NbGa2IrO8 (Cmmm) | ML-r²SCAN | atomisation energy per atom including spin-orbit effects: 5.32 eV atom⁻¹
Ni3Zn8 (Fdd2) | ML-r²SCAN | reflectance at 650 nm: 55.1 %
ScLaPd4Ga2 (P-6m2) | ML-r²SCAN | hydrostatic bulk modulus: 106 GPa
Ag9Sn8Sb4Pd3 (P-3) | ML-r²SCAN | absorptive part of the interband relative permittivity at 2 eV: 23.0
Mg16ScGa8Rh3 (Cmmm) | ML-r²SCAN | elastic constant C66: 37.7 GPa
BaLa2CuNi2 (P6/mmm) | ML-r²SCAN | (ρλ)_max (worst transport axis): 21.1 ×10⁻¹⁶ Ω m²
Na3Ba3As2P (P-62m) | ML-r²SCAN+rVV10 | predicted E_g^dir (with SOC): 1.18 eV
Hf4Cu2N (Fd-3m) | ML-r²SCAN | absorptive part of the interband relative permittivity at 2 eV: 18.1
In0.3125Al0.6875As0.875P0.125/In0.125Ga0.875As0.75P0.25 on InP(001) | ML-HSE06 + SOC | predicted E_g(In0.125Ga0.875As0.75P0.25): 0.75 eV
Li4Sc6Ag2Te9S3 (C2) | ML-r²SCAN | E_g (r2SCAN, no SOC): 0.87 eV
CeTaO4 (C2/c) | ML-r²SCAN+U shifted to the HSE06 gap | refractive index n (λ = 589 nm): 2.07
FePbF7 (Cmc21) | ML-r²SCAN+U+rVV10 | μ_0M_s: 0.000 T
Y4AuSeAl2 (R-3m) | ML-r²SCAN | absorptive part ε_2 of the interband dielectric function averaged from 800 to 2500 nm: 26.8
CaY2Ge2 (P4/mbm) | ML-r²SCAN | modulus of elasticity in tension: 120 GPa
Ca4MgSiTe3O13 (P63) | ML-r²SCAN | E_g (r2SCAN, no SOC): 3.98 eV
Sr2MgRh3 (R-3m) | ML-r²SCAN | shear wave velocity: 2.17 km s⁻¹
Ta2Co on AlGaN2(10-10) | ML-r²SCAN with HSE06 band edges (remark: this method failed a lab check) | hole barrier height: 2.62 eV
Sr2PN3 (Cmce), at 300 K | ML-r²SCAN | lattice thermal diffusivity: 3.06 mm²/s
Y2Zn2In (Cmmm), neutral yttrium monovacancy | ML-r²SCAN | net moment change per monovacancy (ΔM_vac): 0.002 μ_B
MgSb2AgSn2 (Ibam) | ML-r²SCAN | Fermi velocity v_F (rms): 6.16 ×10⁵ m/s
MgO2 (Immm) | ML-r²SCAN | Debye temperature from the first moment of the phonon density of states: 797 K
Hg3GeS2F6 (I4/mcm) | ML-r²SCAN+rVV10 shifted to the HSE06 gap | predicted absorption onset energy minus bandgap: 0.408 eV
PrCd(100)/AgInS2(110) interface | ML-r²SCAN+rVV10 | interface dipole potential step ΔV: -2.07 eV
Na3Ca3Al4Sb4As3 (Pnma) | ML-r²SCAN | ZPVE: 30.4 meV per atom